ML estimates for materials that may not exist:

tetraphosphorus octoxide (P4O8) in No. 15 was studied in ML-r2SCAN meta-GGA, where its low-frequency dielectric constant equals 5.9. AgClGe12H8N2 in No. 62 was studied in ML-r²SCAN and r²SCAN+rVV10, where its low-frequency dielectric constant equals 10. Within ML-r²SCANh, Ga5La3O14Sn in No. 143 is found to have a low-frequency dielectric constant of 27. Within ML-r²SCANh, BeGe2P2 in No. 52 is found to have a low-frequency dielectric constant of 12. Al3O12P3Sc2 in No. 230 was studied in ML-r2SCAN meta-GGA, where its low-frequency dielectric constant equals 12. Within ML-r2SCAN meta-GGA, Gd2GeO8W in No. 82 is found to have a low-frequency dielectric constant of 16. Within ML-r²SCAN+U and HSE06, Ba2Ca2F10Mg in No. 166 is found to have a low-frequency dielectric constant of 10. Bi2FeMnO6 in No. 14 was studied in ML-r²SCAN+U and PBEsol+U, where its low-frequency dielectric constant equals 77. Sr2Bi2O2S3 in C2/m was studied in ML-r2SCAN meta-GGA, where its low-frequency dielectric constant equals 48. PtSi64 in No. 2 was studied in ML-r2SCAN meta-GGA, where its low-frequency dielectric constant equals 14. AgCuTiS3 in P21 was studied in ML-r²SCAN and r²SCAN+rVV10, where its low-frequency dielectric constant equals 26. C7H7Cl2NO2S in No. 2 was studied in ML-r²SCAN and r²SCAN+rVV10, where its low-frequency dielectric constant equals 3.9.